Output of a DFT surrogate for real and hypothetical materials

Calculations on Lu2Mn3Fe(PO4)6 [P1] with ML-r²SCAN+U yield a μ0M of 0.171 T. Calculations on Pd₂TiSc₈ [C2/m] with ML-r²SCAN yield a mass per unit volume of 4.34 g/cm^3. With ML-r²SCAN, we obtain for AuPd₂Ga₆Er₁₀Dy [P3m1] a bulk modulus (K) of 74 GPa. Calculations on FeNi₆PRu₂N₂ [Cmcm] with ML-r²SCAN yield an unscreened intraband plasma energy of 2.53 eV. With ML-r²SCAN, we obtain for SnIn₂Au [P2₁/m] an imaginary dielectric function ε2 (interband only) at 2 eV of 24.2. Calculations on Pd₂Sn₆U₂Ba₇O₂₁ [Pnma] (at 300 K) with ML-r²SCAN+rVV10 yield a Wigner coherence term as a percentage of total κL of 28.8. Calculations on TiN(001)/YF₃(111) with ML-r²SCAN+rVV10 (remark: this method failed a lab check) yield a work of adhesion Wad (at most 2γ_metal) of 0.80 J/m2. Calculations on Ti₉LiTe₄O₉ [Pmmm] with ML-r²SCAN yield an absorption cross section per unit volume of a small sphere in water from 400 to 700 nm of 18.8 μm²/μm³. With ML-r²SCAN, we obtain for Pt₆HgIn₂Zn₃ [Cmcm] a mean imaginary dielectric constant ε₂ due to interband transitions at wavelengths of 800 to 2500 nm of 25.7. With ML-r²SCAN, we obtain for TiCuO₃ [P3̄m1] an energy change from FM to the most stable non-FM ordering of -8 meV per magnetic atom. With ML-r²SCAN, we obtain for Al₃Rh₄Ge [Pmmm] a D(EF) of 0.350 per eV per atom. With ML-r²SCAN with HSE06 band edges, we obtain for Fe_Ca in diopside-type MgCaGe₂O₆ (in the growth that favours it most) (remark: further charges may be stable) a defect formation energy of the +2 charge state for EF at the valence band edge of -2.83 eV.